crystal & functional & remark & gate electrode EWF [eV] \\
\hline
crystalline Au3Mo on amorphous Al2O3 & ML-r2SCAN & a learned potential made the glass; this method failed a lab check & 4.9 \\